Estimates from a network trained on simulations for possibly hypothetical materials.

AsGeO3 [C2/m, #12], 300 K by ML-r2SCAN+rVV10 -> median τ of heat-carrying phonons 8.0 ps
Zn3Mg8GeTe12 [P1, #1], 300 K by ML-r2SCAN+rVV10 -> median τ of heat-carrying phonons 40.0 ps
Sn2CaS5 [Pmmn, #59], 300 K by ML-DFT (r2SCAN) -> median τ of heat-carrying phonons 8.3 ps
NaSeO3 [Pm-3n, #223], 300 K by ML-r2SCAN+rVV10 -> median τ of heat-carrying phonons 1.68 ps
NiPS3 [C2/m], at 300 K by ML-r2SCAN+rVV10 -> median τ of heat-carrying phonons 18.2 ps
HfSeS [P2_1/m, #11], 300 K by ML-r2SCAN+rVV10 -> median τ of heat-carrying phonons 31.3 ps
MoNdO4Cl [C2/m, #12], 300 K by ML-DFT (r2SCAN) -> median τ of heat-carrying phonons 4.4 ps
MgBiYSe4 [P2/m, #10], 300 K by ML-r2SCAN+rVV10 -> median τ of heat-carrying phonons 12.9 ps
CeSrN2 [R-3m, #166], 300 K by ML-DFT (r2SCAN) -> median τ of heat-carrying phonons 6.1 ps
NdPrLi2Te4 [P2/m, #10], 300 K by ML-DFT (r2SCAN) -> median τ of heat-carrying phonons 8.2 ps
Zn2AsO5H [R3, #146], 300 K by ML-DFT (r2SCAN) -> median τ of heat-carrying phonons 9.2 ps
HfPF [P2_1/c, #14], 300 K by ML-DFT (r2SCAN) -> median τ of heat-carrying phonons 12.0 ps
CaSr3Ge2Sb4 [R3m, #160], 300 K by ML-r2SCAN+rVV10 -> median τ of heat-carrying phonons 6.8 ps
CoKO2 [Pbca, #61], 300 K by ML-r2SCAN+U -> median τ of heat-carrying phonons 2.86 ps
FeCuSeS [Pmm2, #25], 300 K by ML-r2SCAN+rVV10 -> median τ of heat-carrying phonons 50 ps
ZnAg2SiSe4 [I-4, #82], 300 K by ML-DFT (r2SCAN) -> median τ of heat-carrying phonons 3.62 ps
Zn2CaSi2O7 [Cmcm, #63], 300 K by ML-DFT (r2SCAN) -> median τ of heat-carrying phonons 6.9 ps
Ga2Mg2O5 [Pbcm, #57], 300 K by ML-DFT (r2SCAN) -> median τ of heat-carrying phonons 10.3 ps
Cr2Ca8SbN11 [Cmc2_1, #36], 300 K by ML-DFT (r2SCAN) -> median τ of heat-carrying phonons 6.1 ps
Sn2Ca2TeSO12 [I-4m2, #119], 300 K by ML-DFT (r2SCAN) -> median τ of heat-carrying phonons 6.6 ps
MnBaGe2O6 [C2/c, #15], 300 K by ML-r2SCAN+U -> median τ of heat-carrying phonons 10.0 ps
Al2BaGe2O8 [P-3, #147], 300 K by ML-DFT (r2SCAN) -> median τ of heat-carrying phonons 7.7 ps
BeMg2Te3 [Cmc2_1, #36], 300 K by ML-r2SCAN+rVV10 -> median τ of heat-carrying phonons 77 ps
NaYSbAsO7 [C2], at 300 K by ML-DFT (r2SCAN) -> median τ of heat-carrying phonons 7.1 ps
AlIrO3 [R3c], at 300 K by ML-DFT (r2SCAN) -> median τ of heat-carrying phonons 33.3 ps
Sc2Ra3H2O5 [I4/mmm, #139], 300 K by ML-DFT (r2SCAN) -> median τ of heat-carrying phonons 26.6 ps
Ti4Sr2S9F2 [C2/m, #12], 300 K by ML-DFT (r2SCAN) -> median τ of heat-carrying phonons 3.94 ps
Ni3GdO3Cl3 [Pnma], at 300 K by ML-r2SCAN+rVV10 -> median τ of heat-carrying phonons 9.0 ps
Nb5Cr3Fe2Te10O30 [P-1], at 300 K by ML-r2SCAN+U -> median τ of heat-carrying phonons 14.4 ps
AsP2F15 [P-3, #147], 300 K by ML-r2SCAN+rVV10 -> median τ of heat-carrying phonons 3.02 ps
CsRb7Ho8Ge7PbS32 [R3m, #160], 300 K by ML-r2SCAN+rVV10 -> median τ of heat-carrying phonons 10.7 ps
Sc2MgO4 [Fd-3m, #227], 300 K by ML-DFT (r2SCAN) -> median τ of heat-carrying phonons 23.2 ps